Machine-learning estimates:

When a B atom occupying a Si lattice site (B<sub>Si</sub>) in Mg2 Si1 in Fm-3m is calculated with ML-r2SCAN with HSE06 band edges (remark: further charges may be stable), the donor level (+1/0) above E<sub>v</sub> is 0.0 eV.

When a S atom occupying a Te lattice site (S<sub>Te</sub>) in Bi1 Si1 Te3 in R-3 is calculated with ML-r2SCAN+rVV10 with HSE06 band edges (remark: further charges may be stable), the donor level (+1/0) above E<sub>v</sub> is 0.0 eV.

We ran ML-r2SCAN with HSE06 band edges on H in an interstitial position (H<sub>i</sub>) in Ga1 In1 O6 Zn3 in R3m (remark: further charges may be stable) and found that its donor level (+1/0) above E<sub>v</sub> is 2.8 eV.

When a Te-on-Zn antisite (Te<sub>Zn</sub>) in Mg1 Te3 Zn2 in Imm2 is calculated with ML-hybrid DFT (HSE06) (remark: further charges may be stable), the donor level (+1/0) above E<sub>v</sub> is 0.6 eV.

We ran ML-hybrid DFT (HSE06) on a C atom occupying an O lattice site (C<sub>O</sub>) in spinel ZnTi<sub>2</sub>O<sub>4</sub> (remark: further charges may be stable) and found that its donor level (+1/0) above E<sub>v</sub> is 0.6 eV.

We ran ML-hybrid DFT (HSE06) on Er on Cu's site in ErCuSe2 in Pnma (remark: further charges may be stable; 4f levels left out) and found that its donor level (+1/0) above E<sub>v</sub> is 1.9 eV.

We ran ML-hybrid DFT (HSE06) on a F atom occupying a S lattice site (F<sub>S</sub>) in Ba1 S3 Ti1 in Pnma (remark: further charges may be stable) and found that its donor level (+1/0) above E<sub>v</sub> is 1.0 eV.

When interstitial H in Li2Ti6O13 in C2/m is calculated with ML-DD-RSH-CAM (remark: further charges may be stable), the donor level (+1/0) above E<sub>v</sub> is 4.6 eV.

When an O atom occupying a N lattice site (O<sub>N</sub>) in Al1 Fe2 Ga3 N6 in Cmc2<sub>1</sub> is calculated with ML-r2SCAN with HSE06 band edges (remark: further charges may be stable), the donor level (+1/0) above E<sub>v</sub> is 2.7 eV.

We ran ML-r2SCAN with HSE06 band edges on a Ca atom occupying a K lattice site (Ca<sub>K</sub>) in Be2 K2 Na4 O5 in P4<sub>2</sub>/mnm (remark: further charges may be stable) and found that its donor level (+1/0) above E<sub>v</sub> is 4.0 eV.

We ran ML-r2SCAN+rVV10 with HSE06 band edges on a Tm atom occupying a Ba lattice site (Tm<sub>Ba</sub>) in Ba3 N1 Sb1 in P6<sub>3</sub>/mmc (remark: further charges may be stable; 4f levels left out) and found that its donor level (+1/0) above E<sub>v</sub> is 1.4 eV.

When a Bi vacancy (V<sub>Bi</sub>) in Bi2 Mg2 Te5 in P-3m1 is calculated with ML-hybrid DFT (HSE06) (remark: further charges may be stable), the donor level (+1/0) above E<sub>v</sub> is 0.2 eV.

When H in an interstitial position (H<sub>i</sub>) in Mg1 N2 Zr1 in I4<sub>1</sub>/amd is calculated with ML-hybrid DFT (HSE06) (remark: further charges may be stable), the donor level (+1/0) above E<sub>v</sub> is 1.6 eV.

We ran ML-r2SCAN with HSE06 band edges on Bi on Cs's site in Cs8Mg7InBi9Sb2 in Pmn21 (remark: further charges may be stable) and found that its donor level (+1/0) above E<sub>v</sub> is 0.3 eV.

When a Mg atom occupying a Ca lattice site (Mg<sub>Ca</sub>) in Ba3 Ca2 O12 Sr1 Te2 in R3m is calculated with ML-hybrid DFT (HSE06) (remark: further charges may be stable), the donor level (+1/0) above E<sub>v</sub> is 0.5 eV.

We ran ML-hybrid DFT (HSE06) on Pr on Zn's site in ZnTe in P63mc (remark: further charges may be stable; 4f levels left out) and found that its donor level (+1/0) above E<sub>v</sub> is 2.0 eV.

When a N atom occupying an O lattice site (N<sub>O</sub>) in O5 Si1 Sn1 Zn1 in Pnna is calculated with ML-hybrid DFT (HSE06) (remark: further charges may be stable), the donor level (+1/0) above E<sub>v</sub> is 0.7 eV.

We ran ML-hybrid DFT (HSE06) on N vacancy in Zn3ScN3 in P63/mcm (remark: further charges may be stable) and found that its donor level (+1/0) above E<sub>v</sub> is 1.7 eV.

We ran ML-hybrid DFT (HSE06) on V on Te's site in Ga2Te5 in Pnnm (remark: further charges may be stable) and found that its donor level (+1/0) above E<sub>v</sub> is 0.2 eV.

When an Al-on-La antisite (Al<sub>La</sub>) in Al2 La2 O7 Sr1 in I4/mmm is calculated with ML-r2SCAN with HSE06 band edges (remark: further charges may be stable), the donor level (+1/0) above E<sub>v</sub> is 0.8 eV.

We ran ML-r2SCAN with HSE06 band edges on a P atom occupying a Si lattice site (P<sub>Si</sub>) in S2 Si1 in I-42d (remark: further charges may be stable) and found that its donor level (+1/0) above E<sub>v</sub> is 2.7 eV.

When H in an interstitial position (H<sub>i</sub>) in Mg1 N2 Zn2 in P-3m1 is calculated with ML-DD-RSH-CAM (remark: further charges may be stable), the donor level (+1/0) above E<sub>v</sub> is 1.6 eV.

We ran ML-r2SCAN with HSE06 band edges on a Br atom occupying an O lattice site (Br<sub>O</sub>) in Cu3 Hf1 O11 Ta3 in R-3c (remark: further charges may be stable) and found that its donor level (+1/0) above E<sub>v</sub> is 2.5 eV.

When H in an interstitial position (H<sub>i</sub>) in Bi1 O4 V1 in I4<sub>1</sub>/a is calculated with ML-hybrid DFT (HSE06) (remark: further charges may be stable), the donor level (+1/0) above E<sub>v</sub> is 2.0 eV.

When H in an interstitial position (H<sub>i</sub>) in C4 N4 Pt1 Rb2 in Imma is calculated with ML-DD-RSH-CAM (remark: further charges may be stable), the donor level (+1/0) above E<sub>v</sub> is 3.9 eV.

We ran ML-r2SCAN+rVV10 with HSE06 band edges on a W vacancy (V<sub>W</sub>) in O3 W1 in Ama2 (remark: further charges may be stable) and found that its donor level (+1/0) above E<sub>v</sub> is 1.0 eV.

We ran ML-hybrid DFT (HSE06) on an In-on-Ag antisite (In<sub>Ag</sub>) in Ag1 In5 Sb2 Se8 Te3 in F-43m (remark: further charges may be stable) and found that its donor level (+1/0) above E<sub>v</sub> is 0.9 eV.

We ran ML-r2SCAN with HSE06 band edges on Fe on O's site in C8H14ClNO in P21 (remark: further charges may be stable) and found that its donor level (+1/0) above E<sub>v</sub> is 1.7 eV.

We ran ML-hybrid DFT (HSE06) on Sb on Sn's site in SrSnO3 in Pnma (remark: further charges may be stable) and found that its donor level (+1/0) above E<sub>v</sub> is 3.6 eV.

We ran ML-DD-RSH-CAM on an I atom occupying a Se lattice site (I<sub>Se</sub>) in Ag2 Cd1 Se2 Si1 Te2 in C2 (remark: further charges may be stable) and found that its donor level (+1/0) above E<sub>v</sub> is 1.5 eV.

We ran ML-hybrid DFT (HSE06) on H in an interstitial position (H<sub>i</sub>) in In2 Mo1 O10 Te2 in P2<sub>1</sub>/c (remark: further charges may be stable) and found that its donor level (+1/0) above E<sub>v</sub> is 2.8 eV.

We ran ML-r2SCAN with HSE06 band edges on a F vacancy (V<sub>F</sub>) in Ba2 F11 In3 Se2 in I-4 (remark: further charges may be stable) and found that its donor level (+1/0) above E<sub>v</sub> is 1.9 eV.